- crystalline Ti3Mo on top of ZrO2: ML-DFT (r2SCAN) (remark: a learned potential made the glass; this method failed a lab check) effective work function 3.60 eV